Estimates, from a fitted model

Columns: ML-estimated lattice parameter a [Angstrom]; ML-estimated bulk modulus [GPa]; ML-estimated enthalpy of formation from the elements [eV/at.]; ML-estimated volume per atom [Å³]
In0.7Fe0.936Ge0.0291Si0.3349 [Pm-3m]: 5.12 127 -0.11 15.2
NdAu3Ge7 [R-3c]: 8.5 95 -0.26 19.5
GdP3H18C3O18F9 [P6_3/m]: 9.3 18.1 -1.73 10.8
TlWF6 [R-3]: 7.4 8.0 -2.47 21
Ti3In2NiS [Fd-3m]: 11.6 121 -0.70 16.9
CoNi2Se4 [Fd-3m]: 8.7 82 -0.35 16.9
CoIrC3O3 [I4_1/amd]: 6.8 58 -0.65 15.4
NiPtC2 [Fd-3m]: 3.95 223 0.18 10.3
NdMn1.76Os0.24Si2 [I4/mmm]: 4.11 112 -0.61 16.9
GaSbTeCl4 [I-4]: 10.3 14.7 -0.98 31
SrZnSeF [P4/nmm]: 4.08 60 -2.38 19.7
TbBi2Se4I [P4/mmm]: 4.19 38.8 -0.87 29
Na2CN2 [I4/mmm]: 3.68 40.1 -0.51 13.7
PrSiAu [P-6m2]: 4.31 98 -0.85 22
YbAu2.4Al8Si2.6 [P4/mmm]: 4.74 98 -0.40 17.9
Dy3As5O12 [I-43m]: 11.0 67 -2.40 15.1
EuFe1.98Co0.02P2 [I4/mmm]: 3.89 60 -0.91 16.2
LaCo2Sb3O12 [P6_3/m]: 7.0 133 -1.88 12.2
Tl1.84Li0.16BaSe2O8 [R-3m]: 6.8 39.3 -1.43 16.8
NaGdMgH6 [P321]: 5.88 44.9 -0.42 10.8
In0.86Si0.14N0.86O0.14 [Fm-3m]: 8.1 148 -0.47 14.1
TmCuAu2 [P4/nmm]: 4.60 118 -0.59 17.7
Rb6Be4Cu12Te13 [Im-3]: 5.79 36.3 -0.49 26
Nd0.89Ho0.11 [R-3m]: 4.73 34.0 -0.06 34
Li2AlH4O4Cl [P4/nmm]: 7.6 29.7 -1.91 10.9